Surrogate-model predictions

Formula & Method & Remark & Result \\
\hline
Cmcm HfGe2(010) on P-3m1 Co2AlSi2(01-11) & ML-r2SCAN+rVV10 & - & work per unit area to separate the interface into two free surfaces 3.1 J m⁻² \\
cubic Bi2Ru2O7(111) on trigonal IrGe4(0001) & ML-r2SCAN+rVV10 & - & work per unit area to separate the interface into two free surfaces 2.1 J m⁻² \\
cubic Mo3Al2C(100) on tetragonal TaMoN(001) & ML-r2SCAN+rVV10 & - & work per unit area to separate the interface into two free surfaces 2.8 J m⁻² \\
orthorhombic BaPd(010) on cubic BaS(100) & ML-r2SCAN+rVV10 & this method failed a lab check: work of separation & work per unit area to separate the interface into two free surfaces 0.8 J m⁻² \\
Fm-3m HfC(100) on Pm-3m ScPt3(100) & ML-r2SCAN+rVV10 & - & work per unit area to separate the interface into two free surfaces 2.8 J m⁻² \\
orthorhombic Ru2Si(010) on orthorhombic Pd3S(001) & ML-r2SCAN+rVV10 & - & work per unit area to separate the interface into two free surfaces 3.1 J m⁻² \\
C2/c Nb2O5(100) on I41/amd SrCu2O2(100) & ML-r2SCAN+rVV10 & - & work per unit area to separate the interface into two free surfaces 1.5 J m⁻² \\
hexagonal V2GaC(0001) on trigonal Ta2N(10-10) & ML-r2SCAN+rVV10 & - & work per unit area to separate the interface into two free surfaces 4.4 J m⁻² \\
Fm-3m NbN(100) on P6/mmm ThIr5(10-10) & ML-r2SCAN+rVV10 & - & work per unit area to separate the interface into two free surfaces 3.4 J m⁻² \\
Pb(111) on top of zircon-structured YVO4(110) & ML-r2SCAN+rVV10 & this method failed a lab check: a work of adhesion's change between two substrates & reversible work per unit area to separate the interface into two free surfaces 0.4 J m⁻² \\
cubic SnF3(100) on tetragonal PbF4(001) & ML-r2SCAN+rVV10 & - & work per unit area to separate the interface into two free surfaces 0.6 J m⁻² \\
cubic ZrRu(110) on cubic K2Se(111) & ML-r2SCAN+rVV10 & this method failed a lab check: work of separation & work per unit area to separate the interface into two free surfaces 0.9 J m⁻² \\